All values below are estimates from a machine-learned model of what the named method would give, not calculations or measurements. Some random noise has been added.

Estimated HSE06 overall cluster binding energy (all species neutral, positive when more stable than the fully separated parts) for a single Si2Zn2V defect in diamond-cubic Ge (Fd-3m): 1.8 eV.
For Cl on O's site next to interstitial Cl in tetragonal SrTiO3 (I4/mcm), the estimated HSE06 pair binding energy (positive if bound) for neutral defects is about 2.8 eV.
The complex binding energy (neutral pair from neutral constituents, energy released on pairing) obtained with estimated HSE06 for the vacancy-Cu pair (v_Si–Cuᵢ) in zinc-blende SiGe (compositionally ordered alloy) is 2.9 eV.
Checked the estimated HSE06 E_bind for neutral pair from neutral constituents (positive = bound) for Sb on Ge's site next to interstitial vanadium in diamond-cubic Ge (Fd-3m) and got about 0.55 eV.
We report the estimated HSE06 total complex binding energy (summed formation energies of the neutral constituents minus that of the neutral cluster) for the AlN2V complex in diamond cubic Si (Fd-3m) as 6.0 eV.
For Bi(0001) in contact with Al-terminated 211 MAX-type V2AlC(0001) across an interface containing 12.2 atoms of N per square nanometre (remark: this method has passed no lab check, and failed one on pairs that react), the relaxed separation work at the estimated r2SCAN+rVV10 level of theory is 0.3 J/m².
At the estimated HSE06 level, the binding energy Eb (neutral defects, > 0 is attractive) for the complex formed by a selenium atom occupying an oxygen lattice site and a sodium interstitial defect in cubic scandium(III) oxide (Ia-3) is -0.4 eV.
The estimated r2SCAN+rVV10 value of the relaxed work of separation (cost per unit area of detaching the film, with the impurity on the more favourable face) for an overlayer of Sn(100) on SiO2(111) (α-cristobalite type) with Cl at a coverage of 0.92 ML at the buried interface (remark: this method failed a lab check: a work of adhesion's change between two substrates) is 0.26 J/m².
